Machine-learning estimates, not calculations

| Compound | Symmetry | Case | Functional | Result |
|---|---|---|---|---|
| In0.5Ga0.5As, with In and Ga in alternate (001) planes (the real alloy is mostly random) | - | Zn_Ga substitutional defect next to the Mn-on-In substitution | estimated HSE06 | binding energy (positive if they attract) (Mn_In(-1) + Zn_Ga(-1) → Mn_In–Zn_Ga(-2)) -0.28 eV |
| wurtzite AlN | - | complex of substitutional zinc on the aluminum sublattice and a zinc atom occupying an aluminum site | ML-predicted HSE06 | binding energy (positive if they attract) (Zn_Al(-1) + Zn_Al(-1) → Zn_Al–Zn_Al(-2)) -0.6 eV |
| baddeleyite (ZrO2) | - | complex of a single Al atom replacing Zr and one O atom in an interstitial position at nearest-neighbour separation | surrogate HSE06 | energy gain upon Al_Zr(0) + O_i(+2) → Al_Zr–O_i(+2) 1.25 eV |
| silicon | - | substitutional Pd on the Si site paired with the Sn_Si substitutional defect at nearest-neighbour distance | ML-predicted HSE06 | complex binding energy with E_F at mid-gap 0.24 eV |
| alpha-Al2O3 | - | complex of Na at an Al site and an extra, interstitial O atom | ML-HSE06 | equilibrium binding energy at the valence band's top 0.94 eV |
| orthorhombic Si2N2O | - | Mo substituting for Si adjacent to one Sc atom in place of a host Si atom | estimated HSE06 | binding energy for all-neutral constituents 2.43 eV |
| monoclinic HfO2 | - | one I atom in place of a host O atom as a nearest neighbour of a single Nb atom replacing Hf | ML-predicted HSE06 | binding energy (positive if they attract) (Fermi level at the conduction band's bottom) 0.83 eV |
| cubic AsB | F-43m | complex formed by a fluorine substitutional on arsenic and an interstitial vanadium atom | ML-hybrid DFT (HSE06) | complex binding energy (positive if bound) for (F_As-vanadium_i)⁺¹ from F_As⁰ + vanadium_i⁺¹ 1.26 eV |